Estimated by a model fitted to DFT

| Formula | Theory | Remark | Ideal work of separation [J/m²] |
|---|---|---|---|
| tetragonal Zr9S2(001) on top of cubic V3Sb(100) | ML-r²SCAN+rVV10 | - | 3.77 |
| tetragonal Sr3Ti2O7(001) on top of hexagonal PbI2(0001) [4H polytype] | ML-r²SCAN+rVV10 | - | 0.25 |
| D03-ordered Fe3Al(100) on top of orthorhombic Sr3As4(110) | ML-r²SCAN+rVV10 | this method failed a lab check: work of separation | 2.26 |
| I-42d ZnCN2(110) on R-3m RbErO2(10-14) | ML-r²SCAN+rVV10 | - | 0.77 |
| α-SrBr2(100) on top of monoclinic SrGeO3(11-1) | ML-r²SCAN+rVV10 | - | 1.04 |
| cubic CsBr(110) on top of orthorhombic LaYO3(100) | ML-r²SCAN+rVV10 | - | 0.65 |
| cubic Mo3Ga(110) on top of trigonal MgBr2(0001) | ML-r²SCAN+rVV10 | this method failed a lab check: work of separation | 0.51 |
| monoclinic LaTaO4(100) on top of tetragonal InGaP2(100) [zincblende (110)] | ML-r²SCAN+rVV10 | - | 0.94 |
| zircon-structured ZrSiO4(100) with an Al3Sc(111) overlayer | ML-r²SCAN+rVV10 | this method failed a lab check: a work of adhesion's change between two substrates | 1.09 |
| orthorhombic ScGe(001) on top of cubic NaCl(100) | ML-r²SCAN+rVV10 | this method failed a lab check: work of separation | 0.37 |
| pyrite-type PdAs2(110) on top of tetragonal InGaAs2(100) [zincblende (110)] | ML-r²SCAN+rVV10 | this method failed a lab check: work of separation | 1.33 |
| Co2Si-type Ni2Ge(100) on top of rhombohedral LiPb(10-11) | ML-r²SCAN+rVV10 | - | 1.8 |
| cubic YP(100) on top of cubic GaAs(100) | ML-r²SCAN+rVV10 | this method failed a lab check: work of separation | 1.25 |
| face-centered cubic Au(110) on top of A15 W(110) | ML-r²SCAN+rVV10 | - | 4.12 |
| P4mm PbTiO3(100) on Pm-3m RbAu(100) | ML-r²SCAN+rVV10 | - | 0.7 |
| Fm-3m Co(110) on F-43m InP(110) | ML-r²SCAN+rVV10 | this method failed a lab check: work of separation | 2.7 |
| orthorhombic SrSnO3(010) on top of rhombohedral NaYS2(10-14) | ML-r²SCAN+rVV10 | - | 2.04 |
| tetragonal Sn(110) on top of hexagonal BaAgSb(10-12) | ML-r²SCAN+rVV10 | this method failed a lab check: work of separation | 1 |
| orthorhombic RuSb2(010) on top of tetragonal Bi2O2Se(112) | ML-r²SCAN+rVV10 | - | 0.63 |
| cubic FeRh(100) on top of rhombohedral Ga2O3(0001) | ML-r²SCAN+rVV10 | this method failed a lab check: work of separation | 2.65 |
| Pm-3m CoAl(100) on Fdd2 Au2O3(110) | ML-r²SCAN+rVV10 | this method failed a lab check: work of separation | 5.53 |
| P63/mmc Er(10-11) on P6/mmm MgB2(10-10) | ML-r²SCAN+rVV10 | - | 4.44 |
| cubic IrP3(100) on top of orthorhombic perovskite BaTiO3(100) | ML-r²SCAN+rVV10 | - | 1.14 |
| rhombohedral RbSmO2(0001) on top of rhombohedral Al2O3(0001) | ML-r²SCAN+rVV10 | - | 0.8 |
| tetragonal Nb3B2(110) on top of orthorhombic RuB2(100) | ML-r²SCAN+rVV10 | - | 4.55 |
| cubic TiN(100) on top of MAX-phase Ti2GaN(0001) | ML-r²SCAN+rVV10 | - | 3.11 |
| emplectite BiCuS2(001) on top of cubic PtP2(100) | ML-r²SCAN+rVV10 | - | 0.87 |
| cubic Ir(110) on top of cubic GaSb(110) | ML-r²SCAN+rVV10 | this method failed a lab check: work of separation | 3.15 |
| orthorhombic PtGe(011) on top of rhombohedral InSe(0001) | ML-r²SCAN+rVV10 | this method failed a lab check: work of separation | 0.34 |
| ζ-Fe2N-type V2C(111) on top of orthorhombic Ca2SnO4(111) | ML-r²SCAN+rVV10 | this method failed a lab check: work of separation | 2.72 |
| tetragonal NbAs(001) on top of tetragonal TaRu(111) | ML-r²SCAN+rVV10 | - | 4.58 |
| rhombohedral RbDyS2(11-20) on top of rhombohedral KErS2(0001) | ML-r²SCAN+rVV10 | - | 0.48 |